Note: every value here is a machine-learned estimate of the named method's result; none was calculated or measured. Some random noise has been added.

Q: What is the ML-estimated r²SCAN dopant segregation energy (best interface site relative to the semiconductor interior, negative if the interface is preferred) for N at a site normally held by Si placed at the K-on-Si(111) interface (remark: an idealized interface)? A: -2.2 eV.
Using ML-estimated r2SCAN+rVV10, we find that the relaxed separation work (lower of the values for leaving the impurity on the film or on the substrate) for an interface holding H at an areal density of 12.1 nm^-2 between Cr(110) and LiTaO$_{3}$(10-10) (lithium niobate structure) (remark: this method failed a lab check: a work of adhesion's change between two substrates) is 0.67 J m-2.
The binding energy (positive if they attract) (between neutral defects) for the Ta(Cu)–Co(i) center in cuprite Cu2O, according to ML-estimated HSE, is 2.0 eV.
With ML-estimated HSE, the association energy (> 0 is attractive) for neutral defects for Br on N's site next to interstitial Ta in BN (F-43m) is 0.76 eV.
Property: total association energy (energy released when the vacancy and all dopants come together, all species neutral); system: a dopant-vacancy complex of composition C3V in α-Ge; ML-estimated HSE value: about 0.57 eV.
Result for one C atom in an interstitial position at the buried interface of ScIn$_{3}$ (relaxed from COD 1539387)-covered Si(001) (remark: an idealized interface), ML-estimated r²SCAN level, energy of segregation (dopant at the optimal interface site minus dopant in the semiconductor): -2.3 eV.
What does ML-estimated HSE give for the binding energy of the added interstitial of the vacancy-dopant cluster In4V in diamond-cubic Ge (Fd-3m) after capturing a single O interstitial (remark: all defects neutral)? about 2.4 eV.
Q: What is the ML-estimated r²SCAN interfacial segregation energy for the B-on-Si substitution at the interface that SiGe(110) forms with Nb$_{3}$Au$_{2}$ (relaxed from COD 1510447) (remark: an idealized interface)? A: about -1.41 eV.
The ML-estimated r²SCAN value of the dopant segregation energy for an interstitial Sc atom at the Ge(001) face beneath a layer of LaGe (remark: an idealized interface) is -1.12 eV.
The bulk-to-interface segregation energy for the Rh (fcc)/Ge(001) interface with the P-on-Ge substitution (remark: an idealized interface), according to ML-estimated r²SCAN, is -1.6 eV.
For the carbon–scandium complex (C_N–Scᵢ) in alpha-GaN, the binding energy (positive means attraction) for neutral defects at the ML-estimated HSE level of theory is about 3.69 eV.
Question: For the Cu(111)/RhSi(001) (FeSi structure) interface after the addition of Zr impurities at 1.3e15 cm⁻² (remark: this method has passed no lab check, and failed one on pairs that react), what is the separation energy per unit area (after relaxation, impurity kept on the side that minimizes the energy) in ML-estimated r2SCAN+rVV10? Answer: about 3.56 J m-2.
